Surrogate-model predictions

Formula	Theory	Remark	Result
I-42d CuInS2 (110) with a Fm-3m Pt (100) overlayer	ML-predicted r2SCAN+rVV10	this method failed a lab check: work of separation	separation work 2.14 J/m^2
Pmmn CuTe(001) on Fm-3m Co(110)	ML-predicted r2SCAN+rVV10	-	separation work 1.54 J/m^2
P63/mmc Ta4AlC3 (0001) with a P63/mcm Ta5N6 (0001) overlayer	ML-predicted r2SCAN+rVV10	-	separation work 2.64 J/m^2
Fm-3m HfN (100) with a P6/mmm NbAu2 (10-10) overlayer	ML-predicted r2SCAN+rVV10	-	separation work 2.84 J/m^2
P-3m1 HfS2 (0001) with an Im-3m Fe (110) overlayer	ML-predicted r2SCAN+rVV10	this method failed a lab check: work of separation	separation work 1.27 J/m^2
P-3m1 Sc2C (01-11) with a Cmcm Nb2B3 (010) overlayer	ML-predicted r2SCAN+rVV10	-	separation work 4.13 J/m^2
C2/m Gd3BiO3 (100) with an Im-3m Ta (111) overlayer	ML-predicted r2SCAN+rVV10	this method failed a lab check: work of separation	separation work 2.98 J/m^2
Pnma Sr3SiO (010) with a Pm-3n V3Sn (100) overlayer	ML-predicted r2SCAN+rVV10	this method failed a lab check: work of separation	separation work 1.87 J/m^2
Im-3m Mo(110) on Pm-3n Mo3Ga(110)	ML-predicted r2SCAN+rVV10	-	separation work 5 J/m^2
P-3m1 SrMg2N2 (0001) with a Pnnm OsAs2 (010) overlayer	ML-predicted r2SCAN+rVV10	-	separation work 0.91 J/m^2
Pm-3m Sr3BiN (110) with a P4/mmm MnIr (112) overlayer	ML-predicted r2SCAN+rVV10	this method failed a lab check: work of separation	separation work 1.55 J/m^2
R-3 CrGeTe3 (0001) with a P41212 SiO2 (001) overlayer	ML-predicted r2SCAN+rVV10	-	separation work 0.5 J/m^2
Y (0001) coating on NbO (110)	ML-predicted r2SCAN+rVV10	this method has passed no lab check, and failed one on pairs that react	ideal work of separation (W_sep) 3.29 J/m^2
Fm-3m TbTe (100) with a Fm-3m HoTe (100) overlayer	ML-predicted r2SCAN+rVV10	-	separation work 1.14 J/m^2
Pmmn Cu3Sn(100) on Fm-3m Pt(111)	ML-predicted r2SCAN+rVV10	-	separation work 3.99 J/m^2
P6/mmm FeSn (20-21) with a Pm-3m Ni3Si (100) overlayer	ML-predicted r2SCAN+rVV10	-	separation work 3.49 J/m^2
Fm-3m LaS (100) with a Pm-3m LuMg (100) overlayer	ML-predicted r2SCAN+rVV10	-	separation work 1.36 J/m^2
P63/mmc Na3P (0001) with a Pnma Ni2Si (101) overlayer	ML-predicted r2SCAN+rVV10	this method failed a lab check: work of separation	separation work 1.4 J/m^2
Fm-3m SnF3 (100) with a Fm-3m LiH (100) overlayer	ML-predicted r2SCAN+rVV10	-	separation work 0.49 J/m^2
Pm-3m TiRu(100) on C2/c SnNb2O6(001)	ML-predicted r2SCAN+rVV10	this method failed a lab check: work of separation	separation work 2.91 J/m^2
P42/mnm IrO2(100) on P21/c NdPO4(010)	ML-predicted r2SCAN+rVV10	this method failed a lab check: work of separation	separation work 1.12 J/m^2
I41md NbAs (101) with a Pbcn Mo2C (111) overlayer	ML-predicted r2SCAN+rVV10	-	separation work 3.44 J/m^2
Pm-3m ErMg (110) with a Fm-3m TiN (100) overlayer	ML-predicted r2SCAN+rVV10	-	separation work 2.06 J/m^2
P6/mmm TiB2 (0001) with a Fm-3m Pd (110) overlayer	ML-predicted r2SCAN+rVV10	-	separation work 5.8 J/m^2
Cmc21 Si2N2O (110) with a R-3c Fe2O3 (10-11) overlayer	ML-predicted r2SCAN+rVV10	-	separation work 2.42 J/m^2
P-3m1 MgBr2 (0001) with a Fddd Ag2SO4 (001) overlayer	ML-predicted r2SCAN+rVV10	-	separation work 0.27 J/m^2
Cmcm SnSe (111) with a Pm-3m Ni3Ge (100) overlayer	ML-predicted r2SCAN+rVV10	this method failed a lab check: work of separation	separation work 2.78 J/m^2
Pna21 ZnSiN2 (010) with a R3c BiAlO3 (11-20) overlayer	ML-predicted r2SCAN+rVV10	-	separation work 2 J/m^2
Pnma NiSi(001) on F-43m AlAs(110)	ML-predicted r2SCAN+rVV10	this method failed a lab check: work of separation	separation work 1.56 J/m^2
I4/mmm HfH2 (101) with a C2/c Cu6Sn5 (001) overlayer	ML-predicted r2SCAN+rVV10	-	separation work 1.96 J/m^2
Pm-3m FeRh (100) with a Fm-3m Ni (111) overlayer	ML-predicted r2SCAN+rVV10	-	separation work 4.88 J/m^2
P63/mmc Ta2AlC (0001) with a P42/mnm RuO2 (101) overlayer	ML-predicted r2SCAN+rVV10	-	separation work 5.32 J/m^2